ML-PBEsol + SOC gives hexagonal Ti6PtAl2 (space group No. 189) a resistivity at 300 K of 77 μΩ cm.
ML-r²SCAN gives monoclinic TbSc2In5Ag5 (space group No. 10) a resistivity at 300 K of 24.7 μΩ cm.
ML-r²SCAN predicts that RhCoTi (space group Fdd2) has a resistivity at 300 K of 52 μΩ cm.
ML-GGA-PBEsol gives tetragonal TiPd6Pt (space group No. 123) a resistivity at 300 K of 19.5 μΩ cm.
ML-GGA-PBEsol gives rhombohedral La4Ti9Cr4Ge4N3 (space group No. 160) a resistivity at 300 K of 132 μΩ cm.
ML-r²SCAN gives tetragonal LaAl7Cu3 (space group No. 76) a resistivity at 300 K of 16.5 μΩ cm.
ML-GGA-PBEsol gives MnFe3N4 (space group I-42m) a resistivity at 300 K of 57 μΩ cm.
ML-r²SCAN gives hexagonal Mn6ON5 (space group No. 189) a resistivity at 300 K of 53 μΩ cm.
ML-PBEsol + SOC predicts that Li6Ag7Pt6 (space group Fd-3m) has a resistivity at 300 K of 16.3 μΩ cm.
ML-PBEsol + SOC predicts that hexagonal ScRh6Sn4 (space group No. 187) has a resistivity at 300 K of 47 μΩ cm.
ML-r²SCAN gives orthorhombic YV2B6 (space group No. 71) a resistivity at 300 K of 16.3 μΩ cm.
ML-r²SCAN gives hexagonal Ca3ReN3 (space group No. 176) a resistivity at 300 K of 124 μΩ cm.
ML-PBEsol + SOC gives orthorhombic SnTi3 (space group No. 59) a resistivity at 300 K of 104 μΩ cm.
ML-r²SCAN predicts that orthorhombic La3Ga3Si2 (space group No. 63) has a resistivity at 300 K of 94 μΩ cm.
ML-r²SCAN predicts that trigonal Hf6Zn2Si (space group No. 164) has a resistivity at 300 K of 87 μΩ cm.
ML-r²SCAN predicts that Ba4SrTh7ZnPb21 (space group C2/m) has a resistivity at 300 K of 92 μΩ cm.